# Learned estimates of DFT results

orthorhombic B3 C2 Li2 N1 [Cmcm] was studied in ML-r²SCAN, where its predicted bandgap equals 1.18 eV.